ML estimates for known or invented materials (not first-principles results)

When ScPb₂O₃F in I4mm, tetragonal is calculated with ML-r2SCAN, the electron mass m* in the basal (ab) plane is 0.35 m₀. When Ag₅Rb₃F₈ in R3̄m, rhombohedral is calculated with ML-r2SCAN, the electron mass m* in the basal (ab) plane is 0.47 m₀. We ran ML-r2SCAN on Li₂ZrF₆ (lithium hexafluorozirconate) in P3̄1m, trigonal and found that its electron mass m* in the basal (ab) plane is 11.4 m₀. We ran ML-r2SCAN+U+rVV10 on HfSrBr₆ in P3̄1m, trigonal and found that its electron mass m* in the basal (ab) plane is 3.7 m₀.